Estimates, from a fitted model

Columns: ML-estimated volume per atom [Å³]; ML-estimated formation enthalpy [eV/atom]; ML-estimated thermal conductivity [W/(cm K)]; ML-estimated highest zone-center phonon frequency [cm^-1]
MgTe4, 31.4 -0.38 0.009 218
H5AuC6Br2Cl2O, 15.85 -0.18 0.016 3373
FeH4C6Br2O2, 14.63 -0.34 0.021 3346
PtNa2N4Cl2O8, 15.55 -0.63 0.015 1365
Ca5Ge2SO12, 13.67 -2.78 0.017 1034
MoSeBr3, 28.0 -0.63 0.010 345
MnTl6Y4S10, 25.4 -1.42 0.009 293
PtSc2K2Br12, 32.3 -1.55 0.0064 278
CaK2S2O8, 14.26 -2.30 0.015 1165
B2.8C1.2H10Mn, 8.51 -0.16 0.031 2852
Te2PdO5, 15.16 -1.04 0.030 749
Cu2Ir2I2O5, 15.93 -0.70 0.033 674
ReH8C6N2Cl2, 11.95 -0.17 0.020 3280
Ba0.92Mn0.08NbNO2, 14.17 -2.50 0.026 774
Ce0.6La1.4Zn5Pb, 21.8 -0.47 0.066 206
Ni3.9Mn0.1B3, 8.61 -0.30 0.18 703